Predictions of a model fitted to DFT for real and hypothetical materials (not calculations)

GaHoO3 [P6_3/mmc] was studied in ML-DFT-r2SCAN, where its static dielectric constant equals 17.5.

Within ML-DFT-PBEsol, a (1 1 1) slab of InAg6Sb [Pm-3] is found to have a work function of 4.39 eV.

Within ML-DFT-r2SCAN, NiNaRbP2 [Cmcm] is found to have a shear modulus of 18.5 GPa.

A dilute La solute in Ca [P6/mmm] was studied in ML-DFT-r2SCAN, where its heat of solution from its element equals 0.43 eV.

Within ML-DFT-r2SCAN, Au in Ni at 850 K is found to have a free energy of segregation to grain boundaries of -0.59 eV.

Within ML-DFT-r2SCAN, a (1 0 0) slab of MoBiO4F [P2_1/c] (from the bulk band edges) is found to have an ionization potential of 8.14 eV.

the Al0.5Ga0.5As0.25P0.75/In0.125Al0.0625Ga0.8125As0.4375P0.5625 interface on a (110) GaAs substrate was studied in ML-HSE06 + SOC (remark: this method failed a lab check), where its hole barrier from the first layer into the second equals -0.28 eV.

Within ML-DFT-HSE06, MnS2 [Pa-3] is found to have a predicted band gap of 2.19 eV.

I-42m Zr3GeO8(001) on P63/mmc K3Bi(10-10) was studied in ML-r²SCAN+rVV10 (remark: this method failed a lab check), where its work of separation equals 0.54 J/m².

Within ML-r²SCAN+rVV10, C2/m Ga4GeO8(001) on Fm-3m SrSe(100), fit 2 (remark: this method failed a lab check) is found to have a work of separation of 0.84 J/m².

Hf3O5(O2) [P21/c] was studied in ML-DFT-r2SCAN, where its electronic permittivity by r2SCAN equals 4.53.

The (110) surface of LaBiNb2O2N4 [Pmc21] was studied in ML-DFT-r2SCAN, where its ionization potential equals 5.24 eV.

CuZn(110) on top of ThO2(111) (fluorite type) was studied in ML-r²SCAN+rVV10 (remark: this method failed a lab check), where its work of separation equals 0.78 J/m².

CdNdBa7BO14 [C2/m] was studied in ML-r²SCAN and HSE06, where its static dielectric constant equals 22.2.

LaK2AsS4 [P2/m] was studied in ML-DFT-r2SCAN, where its shear modulus equals 21.9 GPa.

P21/m Zn3Mo2O9(001) on C2/c Nb2O5(100) was studied in ML-r²SCAN+rVV10 (remark: this method failed a lab check), where its work of separation equals 1.11 J/m².